Machine-learning estimates for real and hypothetical materials (not first-principles results).

Ag2ZnSnTe2S2 (Fmm2)
functional: ML-r²SCAN+rVV10
⟨ε2^inter⟩ (800–2500 nm): 2.5